Formula; Theory; Remark; Result
Al alloyed with H (T = 450 K); ML-r2SCAN; -; ΔG_seg at grain boundaries -0.21 eV
β-Al0.75In0.25GaO3/β-In0.5Ga1.5O3 on β-Ga2O3(001); an ML model of a dielectric-dependent hybrid+SOC; this method failed a lab check; valence band lineup (β-Al0.75In0.25GaO3 measured from β-In0.5Ga1.5O3) -0.16 eV